Estimates, from a fitted model

# ML-estimated melting point [K]; ML-estimated thermal conductivity κ [W/(cm K)]
NdYO3 2500 0.0253
YbBi3 990 0.155
Li3Al5H2O10 1500 0.056
Ni5AsPt7Au 1500 0.274
Co2O3 1800 0.172
Cs2SeI6 710 0.00416
AsO3F6 260 0.0143
CuSb(GeSe3)2 810 0.0103